amorphous N38Sb34Si16Nb12 oxide / ML-r2SCAN+rVV10 (remark: a learned potential made the glass) / mass density ρm 4.2 g/cm3
Fm-3m MgO(100) on P42/nmc ZrO2(100) / ML-r2SCAN+rVV10 (remark: this method failed a lab check) / interface separation energy 1.2 J/m²
LiInTeS in Cc, monoclinic, Sb-on-S substitution / ML-HSE06 hybrid DFT (remark: further charges may be stable) / (0/-1) level relative to the valence band maximum 1.3 eV
Zn5In2Te3Se4(11-20) surface in P3m1, trigonal / ML-r2SCAN meta-GGA / ionization energy 5.2 eV
LaSb5O12 in R-3m, N on O's site, in the growth that favours it most / ML-r2SCAN with HSE06 band edges (remark: further charges may be stable) / defect formation energy with EF halfway between the VBM and CBM 3.2 eV
Ir(111) deposited on pseudobrookite-type Ta3N5(110) / ML-r2SCAN+rVV10 with HSE06 band edges / Schottky barrier Φn 0.8 eV
Zr3O(11-26) surface in R-3c, rhombohedral / ML-r2SCAN+rVV10 / workfunction 3.3 eV
ordered Sr0.5Ca0.5Ge in R3m, rhombohedral / ML-r2SCAN meta-GGA / G-modulus 28 GPa
LaCrO3(111) surface in Pnma, orthorhombic, from the bulk band edges / ML-r2SCAN meta-GGA / ionization energy 5.0 eV
Ca3Rh8B6 in Fmmm, orthorhombic / ML-r2SCAN meta-GGA / G-modulus 98 GPa
Rb10Mg7Ni14O29 in Pmm2, orthorhombic / ML-r2SCAN meta-GGA / formation enthalpy -1.6 eV/atom
RbSr3Nb4O6F15 in P-4m2, tetragonal / ML-r2SCAN meta-GGA / r2SCAN high-frequency relative permittivity 2.6